the Ga0.1875Al0.8125Sb/Ga0.4375Al0.5625Sb heterojunction, pseudomorphic on In0.875Al0.125As(001) was studied in ML-HSE06+SOC (remark: this method failed a lab check), where its CBO (second layer − the first layer) equals 0.0 eV.

Within ML-r²SCAN+rVV10, amorphous Hf84Fe9Al7 oxide (remark: a learned potential made the glass) is found to have a volumetric mass density of 8.9 g cm⁻³.

the (010) C4H6HgN8S2 surface (space group P2_1/c, No. 14) (from the bulk band edges) was studied in ML-HSE, where its E_vac − E_VBM equals 6.7 eV.

SrSiAs2 (space group I-42d, No. 122) was studied in ML-DD-r²SCANH with spin-orbit coupling, where its predicted bandgap equals 1.4 eV.

Within ML-r²SCAN+rVV10, CsAgGd2Cl8 (space group R-3) is found to have a hole effective mass m_h* of 9 m₀.

Within ML-r²SCAN+U, NaCoO2 (sodium cobalt oxide) (space group R-3m, No. 166) is found to have a mean linear CTE at 300 K of 10 ppm/°C.

crystalline BeCr in contact with amorphous ZrO2, interfacial oxygen 7 nm⁻² was studied in ML-r²SCAN (remark: a learned potential made the glass; this method failed a lab check), where its gate electrode EWF equals 4.1 eV.

the (11-20) Dy6Cr10Ni3Sn18W2 surface (space group P3m1, No. 156) was studied in an ML model of the study of adsorption in HSE06+D4 (starting from r²SCAN's structures), where its hydrogen adsorption energy E_ads at the HSE06-D4 level equals -0.9 eV.

crystalline Hf3YN4 on amorphous HfO2 was studied in ML-r²SCAN (remark: a learned potential made the glass; this method failed a lab check), where its gate electrode EWF equals 3.4 eV.

amorphous Nb45Ba39Al16 oxide was studied in ML-r²SCAN with HSE06's shift (remark: a learned potential made the glass; this method failed a lab check), where its predicted Tauc optical gap equals 4.8 eV.

Within ML-r²SCAN+rVV10, Si7Hg28TeO29 (space group Cmmm) is found to have a bulk elastic modulus of 49 GPa.

Within an ML model of the study of adsorption in HSE06 (starting from r²SCAN+rVV10's structures), a (11-20) slab of Y2ScO (yttrium scandium oxide) (space group R-3m, No. 166) is found to have a HSE06 adsorption energy of O of -3.6 eV.